Estimates, from a fitted model

ML-estimated band gap [electron volts]:
Rb2Sn2Br3Cl3 = 2.72
KAsP2S6 = 2.82
K2Os0.96Pd0.04Br6 = 1.71
ordered LaYMg0.5Cd0.5S4 = 2.63
Ag0.1K0.9H3Se2O6 = 3.82
KLiSeO4 = 5.35
Os0.8P4Ir0.2 = 0.59
Sn2SO5 = 3.64
SrSb2Ge2 = 0.47
Y0.15Cr1.85FeS4 = 0.92
Mg0.53Mn0.47GeN2 = 2.82
Cs0.6K0.4Cl = 8.12
Hg0.9Cd0.1I2 = 2.53
Mn3Cr2Cu2Br2O5 = 2.03
Al2Ag2Ga2SiO9 = 3.64
CrIn7N8 = 1.29
NaSm(YO3)2 = 4.75
ScCr0.9La0.1O3 = 3.01
Ge2Bi0.63Sb1.37Te5 = 0.42
Ca2Ge2S6 = 2.91
Rb3AgPb3Se8 = 1.22
Cu1.31Al0.9Se1.69 = 2.44
cobalt(III) bromide = 1.76
Mg0.9716Zn0.0284Se = 4.46
VAg3S4 = 1.28
SrSe3 = 1.55
As2Pd3S8 = 1.85
Al0.6Ga0.4PO4 = 7.52
Ca4EuRh3O10 (Cm) = 1.36
cesium hexabromoselenate = 2.19
CaSn0.92Pt0.08O3 = 3.92
K2Ga3AgSe6 = 1.94